Estimated by a model fitted to DFT

According to estimated r2SCAN+rVV10, I4/mmm VNi3(112) on C2/c BiO2(111) (remark: this method failed a lab check: work of separation) has a work of separation of 4.5 J/m².
According to estimated r2SCAN+rVV10, yttrium hexaboride (110) deposited on CuAu(110) has a work of separation of 2.5 J/m².
At the estimated r2SCAN+rVV10 level, Imm2 Cu2SnTe3(101) on Fm-3m Rh(111) shows a work of separation of 2.4 J/m².
At the estimated r2SCAN+rVV10 level, tantalum monoboride (001) deposited on calcium sulfate (001) (remark: this method failed a lab check: work of separation) shows a work of separation of 0.8 J/m².